MgCr2Se4 (space group Fd-3m) / ML-r²SCAN+rVV10, quasi-harmonic to first order / r2SCAN-calculated average linear thermal expansivity at room temperature 7.2 10⁻⁶/K
RbSc₃Ce₄N₈ (space group R3̄m, #166) / ML-r²SCAN+rVV10 / G 78 GPa
CrLiGe (space group F222, #22) / ML-r2SCAN / enthalpy of formation -0.13 eV/atom
CuAl2Cl8 (space group C2/m) / ML-r²SCAN+U+rVV10 / conduction-band effective mass 23.0 m0
AlGaAs (Al fraction 0.9375)/Hg₀.₀₆₂₅Cd₀.₉₃₇₅S₀.₃₁₂₅Se₀.₆₈₇₅, strained to In₀.₆₂₅Al₀.₃₇₅As (001) / ML-HSE06 + spin-orbit coupling (remark: this method failed a lab check) / conduction band discontinuity ΔEc (positive if higher in Hg₀.₀₆₂₅Cd₀.₉₃₇₅S₀.₃₁₂₅Se₀.₆₈₇₅) -0.85 eV
Mn₃(MoO₃)₃·H₂O (space group P1̄, #2) / ML-r²SCAN+U / enthalpy of formation -1.90 eV/atom
Y₂Pd₄CuP₃ (space group P4̄m2, #115), neutral vacant P site (Va_P), phosphorus-rich environment / ML-r2SCAN / formation enthalpy 2.01 eV
Sc2ZrCu9 (space group R-3m) / ML-r2SCAN / predicted bandgap energy 0.00 eV
InAs/InAlAs (In fraction 0.4375), strained to In₀.₉₃₇₅Ga₀.₀₆₂₅As (110) / ML-HSE06 + spin-orbit coupling (remark: this method failed a lab check) / valence band discontinuity ΔEv (positive if higher in InAs) 0.18 eV
Si2NiAgPt10 (space group P4/mmm) / ML-r2SCAN / predicted bandgap energy 0.00 eV
Co3Ti on amorphous SiO2 / ML-r2SCAN (remark: a learned potential made the glass; this method failed a lab check) / gate electrode EWF 4.09 eV
Pt(111) deposited on PbWO₄(101) / ML-r²SCAN+rVV10 with HSE06 band edges / electron injection barrier 2.75 eV